Estimated by a model fitted to DFT

Formula, Theory, Work of separation [J/m²]
cubic ScAl₃ (100)/cubic V₃Sb (110) junction, surrogate r2SCAN+rVV10, 4.37